Estimates for ideal, clean interfaces

surrogate r2SCAN+rVV10 predicts that a film of LuPd(100) on Sr₃Ti₂O₇(001) (remark: this method failed a lab check: work of separation) has a work of separation W_sep of 1.81 J/m^2.
surrogate r2SCAN+rVV10 predicts that R-3m NaYS2(10-14) on Im-3 IrP3(100) has a work of separation W_sep of 0.71 J/m^2.
surrogate r2SCAN+rVV10 gives a film of RuSi(110) on rhombohedral BaTiO₃(112̄0) a work of separation W_sep of 1.35 J/m^2.
surrogate r2SCAN+rVV10 gives a film of NbIr₃(110) on BaMoO₃(100) a work of separation W_sep of 3.17 J/m^2.
surrogate r2SCAN+rVV10 gives the layered boron nitride-structured BN(0001)–TiAl(101) interface (remark: this method failed its lab check) a work of separation W_sep of 0.29 J/m^2.
surrogate r2SCAN+rVV10 gives a film of Hf₅Te₄(100) on InNbO₄(110) (remark: this method failed a lab check: work of separation) a work of separation W_sep of 1.7 J/m^2.
surrogate r2SCAN+rVV10 gives P4/mbm Nb3B2(100) on Pnma IrSi(010) a work of separation W_sep of 4.63 J/m^2.
surrogate r2SCAN+rVV10 gives a film of NbSe₂(0001) on TaO₂(110) a work of separation W_sep of 0.57 J/m^2.
surrogate r2SCAN+rVV10 predicts that a film of Cs₂TeCl₆(110) on LaSb₅O₁₂(101̄4) has a work of separation W_sep of 0.34 J/m^2.
surrogate r2SCAN+rVV10 gives P-6m2 MoP(10-11) on P-31m BaSb2O6(11-20) (remark: this method failed a lab check: work of separation) a work of separation W_sep of 2.08 J/m^2.
surrogate r2SCAN+rVV10 predicts that a film of cubic C(110) on CeO₂(111) has a work of separation W_sep of 1.46 J/m^2.
surrogate r2SCAN+rVV10 gives a film of V₈N(100) on NbAs₂(101̄) a work of separation W_sep of 3.39 J/m^2.
surrogate r2SCAN+rVV10 predicts that a film of Na(110) on YAg(100) has a work of separation W_sep of 1.25 J/m^2.
surrogate r2SCAN+rVV10 gives a film of YNi₂(100) on Ba₃Nb₂O₈(0001) (remark: this method failed a lab check: work of separation) a work of separation W_sep of 1.36 J/m^2.
surrogate r2SCAN+rVV10 gives a film of SrHfO₃(101) on Cu₂ZnSnSe₄(001) a work of separation W_sep of 1.42 J/m^2.
surrogate r2SCAN+rVV10 predicts that Fd-3m CoCr2O4(110) on Pm-3m BaZrO3(110) has a work of separation W_sep of 2.98 J/m^2.